Compound & Symmetry & Case & Method & Remark & Result \\
\hline
C14H18FNO3S & P-1 & - & ML-r²SCAN+rVV10 & - & electron effective mass m* 8.4 m₀ \\
P4/mmm MnPd(110) on Fd-3m Ge(110) & - & - & ML-r²SCAN+rVV10 & this method failed a lab check & interfacial work of separation 2.38 J m-2 \\
Ge0.5Sn0.5/Ni interface grown on Si0.5Ge0.5(001) & - & - & ML-HSE06 + spin-orbit coupling & this method failed a lab check & band offset CBM(Ni) − CBM(Sn0.5Ge0.5) 0.21 eV \\
In4GeAs2S & I-4 & - & ML-r²SCAN+rVV10 & - & effective mass of holes 0.54 m₀ \\
amorphous Hf86Mg14 oxynitride with 50% N & - & - & ML-r²SCAN+rVV10 & a learned potential made the glass & elastic modulus 161 GPa \\
SrZrO3/PbZr0.5Hf0.5O3 on SrTiO3(001) & - & - & an ML model of a dielectric-dependent hybrid + spin-orbit coupling & this method failed a lab check & band offset CBM(PbZr0.5Hf0.5O3) − CBM(SrZrO3) -1.57 eV \\
BaCO3 & P-6c2, no. 188 & (10-10) facet, from the bulk band edges & ML-hybrid DFT (HSE06) & - & IP 6.03 eV \\
cubic ZnS (110) grown on BaAl2Te4 (100) & - & - & ML-r²SCAN+rVV10 & this method failed a lab check & interfacial work of separation 0.24 J m-2 \\
Zn2Sn2SbP3 & C2, no. 5 & (10-1) facet & ML-r²SCAN+rVV10 & - & surface energy γ 0.84 J m-2 \\
SrLa8Co4 & I4/m, no. 87 & (100) facet & ML-DFT (r2SCAN) & - & surface energy γ 0.59 J m-2 \\
SnV4S4 & I4/m & (310) surface & ML-DFT (r2SCAN) & - & surface energy γ 0.62 J m-2 \\
Ga0.625In0.375As/AlSb0.8125As0.1875 interface grown on InP(001) & - & - & ML-HSE06 + spin-orbit coupling & this method failed a lab check & band offset VBM(In0.375Ga0.625As) − VBM(AlAs0.1875Sb0.8125) -0.24 eV \\
a-Ti0.9Nb0.1O2.05 deposited on SiGe & - & - & ML-r²SCAN with hybrid band edges & a learned potential made the glass; this method failed a lab check & electron barrier height 0.44 eV \\
kotoite-type Cd3(BO3)2 & - & for T = 300 K & ML-DFT (r2SCAN) & - & isotopically pure lattice thermal conductivity 3.9 W/m-K \\
non-crystalline S68Ga22As10 & - & - & ML-r²SCAN+D3 & a learned potential made the glass & estimated energy gap excluding band tails 1.69 eV \\
LaNiInRuO6 & P2/c, no. 13 & - & ML-r²SCAN+U & - & effective mass of holes 5.1 m₀ \\